Rh3Ru (P-6m2), Rh and Ru on each other's sites, charge: 0
functional: ML-r2SCAN
energy required to interchange two atoms on nearby lattice sites: -0.2 eV

Mg4Ga2Sn3Au6 (#99)
functional: ML-r2SCAN
bulk elastic modulus: 81 GPa

Rb3H3P2O8 (C2/m)
functional: ML-r2SCAN
effective mass of holes: 15 m_e

CsAgYCl5 (#15)
functional: ML-r2SCAN+rVV10
formation enthalpy: -2.1 eV per atom

Ta2AlC on CdSe(10-10)
functional: ML-r2SCAN
specific interface energy γi: 0.3 J m⁻²

Zr3Fe3N (Fd-3m), Fe and Zr on each other's sites, charge: 0
functional: ML-r2SCAN
energy required to interchange two atoms on nearby lattice sites: 2.3 eV

YbMg2P2 (#164)
functional: ML-r2SCAN+rVV10
modulus of rigidity (G): 51 GPa

ThSnN (113) surface (#129)
functional: ML-PBEsol
work function: 3.3 eV

ordered SiSe0.5S1.5 (#8)
functional: ML-r2SCAN+rVV10
remark: without LO-TO splitting
highest phonon wavenumber at q = 0 (without LO–TO splitting): 600 cm-1

Y10Ge3Nb3 (#189)
functional: ML-r2SCAN
modulus of rigidity (G): 40 GPa

CuIn2(PN4)3 (P-1), at 300 K
functional: ML-r2SCAN+U
phonon thermal conductivity of the isotopically pure crystal: 3.1 W/(m K)

amorphous Zn57Al43 oxide
functional: ML-r2SCAN with HSE06's shift
remark: a learned potential made the glass; this method failed a lab check
predicted optical band gap (Tauc): 3.3 eV

LaCo4B (0001) surface (#191)
functional: ML-r2SCAN
work function: 3.2 eV

a-Si0.83Y0.17Ox
functional: an ML model of a learned potential
density (d): 2.6 g/cm³

SrGeN2 (#14), N vacancy
functional: ML-r2SCAN with HSE06 band edges
remark: further charges may be stable
(1-/0) thermodynamic transition level above the valence band edge: 2.4 eV

trigonal La2O3 (01-11)/orthorhombic GaO2H (100) heterojunction
functional: ML-r2SCAN+rVV10 with HSE06 band edges
valence band discontinuity ΔEv (positive if higher in the film): 1.5 eV

Ag2GeSe2S (021) surface (#36), from the bulk band edges
functional: ML-r2SCAN+rVV10
ionization potential: 5.6 eV

In2Ga2Ag4H2S9 (Pc)
functional: ML-r2SCAN and r2SCAN+rVV10
static k value: 9

amorphous Al76Ni24 oxynitride with 23% N
functional: ML-r2SCAN+rVV10
remark: a learned potential made the glass
Young's modulus: 162 GPa

Bi2Y2Pd15 (#160), Pd vacancy migration, path: the easiest
functional: ML-r2SCAN on a learned potential's paths
activation energy for migration: 0.8 eV

a-Te0.5Bi0.21Ge0.16Al0.13O1.83
functional: ML-r2SCAN+rVV10
remark: a learned potential made the glass
mass per unit volume: 5.8 g/cm³

Pu2CuGa3 (P-421m)
functional: ML-r2SCAN
modulus of rigidity (G): 44 GPa

cubic BaO (100)/orthorhombic Cs2S3 (010) heterojunction
functional: ML-r2SCAN+rVV10 with HSE06 band edges
valence band discontinuity ΔEv (positive if higher in the film): 0.0 eV

Hf6RhAs2 (#189)
functional: ML-r2SCAN
modulus of rigidity (G): 78 GPa